Formula  Space group  Case  Method  Remark  Result
Pb3Sn7O20  Cmmm  (001) surface  ML-DFT (r2SCAN)  -  VBM depth below vacuum 7.21 eV
CuAu(101)/Hf-terminated SrHfO₃(010)  -  -  ML-r2SCAN+rVV10  this method failed a lab check  ideal work of separation 1.13 J m⁻²
a-W₁₀Si₂₉Te₃₂Se₂₉  -  -  ML-r2SCAN+rVV10  a learned potential made the glass  Young's modulus 20.0 GPa
bilayer Sb₂AsS₂  -  -  ML-r2SCAN+rVV10  this method failed a lab check  W_sep 0.388 J m⁻²
neodymium indium nitride Nd₂InN₃  Pnma  -  ML-DFT (r2SCAN)  -  bulk modulus B0 137 GPa
lutetium vanadium molybdenum oxide LuVMoO₆  P4₂nm  -  ML-r2SCAN+U  -  hole eff. mass 7.2 mₑ
Os(0001)/AlN(11−20)  -  -  ML-r2SCAN+rVV10  this method failed a lab check  ideal work of separation 2.43 J m⁻²
amorphous Ta76La24 oxide  -  -  ML-r2SCAN+rVV10  a learned potential made the glass  Young's modulus 86 GPa
bilayer YTe₂Se  -  -  ML-r2SCAN+rVV10  this method failed a lab check  W_sep 0.387 J m⁻²
intermetallic SrY₂  Fd-3m  -  ML-DFT (r2SCAN)  -  estimated energy band gap 0.00 eV
R-3m As(0001) on Pnma YScO3(001)  -  -  ML-r2SCAN+rVV10 with HSE06 band edges  this method failed a lab check  electron injection barrier 3.77 eV
titanium vanadium selenide TiVSe₂  Pmma  -  ML-DFT (r2SCAN)  -  r2SCAN plasma frequency 1.32 eV
KSrSc₆Au₈Ge₈  P31m  -  ML-DFT (r2SCAN)  -  shear modulus of elasticity 36.0 GPa
molybdenum nickel germanide Mo₁₂NiGe₃  Pmmm  -  ML-DFT (r2SCAN)  -  E_form -0.12 eV/atom
amorphous 71.8HfO₂·28.2Ga₂O₃  -  -  ML-r2SCAN+rVV10  a learned potential made the glass  energy of formation -3.03 eV/atom
Dy₂Cd₂FeSbAs₂O₁₄  P2₁/c  -  ML-DFT (r2SCAN)  -  hole eff. mass 9.6 mₑ
a-Hf₀.₈Lu₀.₂O₀.₇₉₇N₀.₇₃₅  -  -  ML-r2SCAN+rVV10  a learned potential made the glass  density ρ 10.01 g cm⁻³
a-Mg₀.₆₉Te₀.₂₇Ta₀.₀₄O₁.₁₇₇N₀.₁₀₂  -  -  ML-DFT (r2SCAN)  a learned potential made the glass  estimated energy gap including band tails 2.82 eV
Sc₂TiTl₂Se₈S₂  P4/nbm  -  ML-r2SCAN+rVV10  without LO-TO splitting  highest optical phonon frequency at Γ 411 cm⁻¹
In₀.₈₁₂₅Ga₀.₁₈₇₅As₀.₆₂₅P₀.₃₇₅/Al₀.₇₅In₀.₂₅P heterostructure, (110) orientation, at the in-plane lattice constant of InP  -  -  ML-HSE06 + spin-orbit coupling  this method failed a lab check  valence-band offset (first layer minus the second layer) 0.48 eV
intermetallic YbCu₄Ag  F-43m  -  ML-DFT (r2SCAN)  -  E_form -0.17 eV/atom
GeTa₂Te₄  P2₁/c  -  ML-hybrid DFT (HSE06)  -  estimated energy band gap 0.05 eV
Be3Al2Si6O18  P6/mcc  -  ML-DFT-PBEsol  -  bulk modulus B0 160 GPa
Cs₃K₃Si₂N₈O₁₉  P-1  -  ML-r2SCAN+U  -  E_form -1.29 eV/atom